Estimated by a model fitted to DFT

Be (10-11) on a Zr₅Si₃ (10-10) substrate by ML-estimated r2SCAN+rVV10 → work of separation (WoS) 3.5 J m-2
Im-3m Ta(100) on F-43m ScPtSb(100) by ML-estimated r2SCAN+rVV10 (remark: this method failed a lab check: work of separation) → work of separation (WoS) 2.9 J m-2
LaCuO₂ (01-12) on an Y₂Si₂O₇ (010) substrate by ML-estimated r2SCAN+rVV10 → work of separation (WoS) 1.1 J m-2
PrHg (111) on a PdSb₂ (111) substrate by ML-estimated r2SCAN+rVV10 → work of separation (WoS) 2.7 J m-2